# Values estimated by a neural network (not calculations)

formula	functional	remark	density [g/cm^3]
amorphous Sb34Sr12Se54	ML-r2SCAN+rVV10	a learned potential made the glass	5.2
amorphous As64Ga25P11 oxide	ML-r2SCAN+rVV10	a learned potential made the glass	4.0
amorphous Si₀.₆₄La₀.₂₅Mg₀.₁₁Ox	ML-r2SCAN+rVV10	a learned potential made the glass	3.6
amorphous aluminum barium strontium oxynitride (Al₀.₇₉Ba₀.₁₃Sr₀.₀₈O₀.₆₄N₀.₅₀₃)	ML-r2SCAN+rVV10	a learned potential made the glass	3.7
amorphous Si₀.₇₁B₀.₂₃Ti₀.₀₆Ox	ML-r2SCAN+rVV10	a learned potential made the glass	2.2
amorphous Hf88Ti12 oxynitride with 44% N	ML-r2SCAN+rVV10	a learned potential made the glass	9.5
amorphous Te₀.₆₂Sn₀.₂As₀.₁₃P₀.₀₅	ML-r2SCAN+rVV10	a learned potential made the glass	5.7
amorphous K79Si11Ge10 oxide	ML-r2SCAN+rVV10	a learned potential made the glass	3.2
amorphous lanthanum aluminum silicon oxynitride (La₀.₃₉Al₀.₃₂Si₀.₂₉O₁.₀₇₇N₀.₃₇₈)	ML-r2SCAN+rVV10	a learned potential made the glass	4.6
W₀.₄₇B₀.₂₇Hf₀.₂₆ glass	ML-DFT-r2SCAN	a learned potential made the glass	15.2
amorphous Ga54Al36Ni10 oxide	ML-r2SCAN+rVV10	a learned potential made the glass	4.5
Fe₀.₉Ge₀.₀₅P₀.₀₅ glass	ML-DFT-r2SCAN	a learned potential made the glass	7.5